# Machine-learning estimates for real and hypothetical materials

[an ML model of a dielectric-dependent hybrid+SOC] junction between Ca0.5Pb0.5Zr0.5Ge0.5O3 and Sr0.5Pb0.5SnO3 on a (001) PbHfO3 substrate (remark: this method failed a lab check): band offset CBM(Sr0.5Pb0.5SnO3) − CBM(Ca0.5Pb0.5Zr0.5Ge0.5O3) = -1.7 eV
[ML-r2SCAN] La7Sc6Bi2Pd24 (Amm2): plasma frequency = 2.4 eV
[ML-r2SCAN] Ni4YCaGe4(113) surface (P4/mmm): electron work function = 4.0 eV
[ML-r2SCAN] La2YPd2 (P4/mbm), (201) surface: electron work function = 3.0 eV
[ML-r²SCAN+rVV10] CuPd(110) on Mo2B(101) (CuAl2 structure) (remark: this method failed a lab check): interfacial cleavage energy = 4.1 J/m^2
[ML-r²SCAN+U+rVV10] IrBiBr6 (P-31m): effective mass of a hole (m*_h) = 2.8 m_e
[ML-r2SCAN] Sc2O4 (P-3m1): E_form = -2.9 eV per atom
[ML-r²SCAN+rVV10] ZrK2Te2S (P-42_1m): effective mass of a hole (m*_h) = 0.9 m_e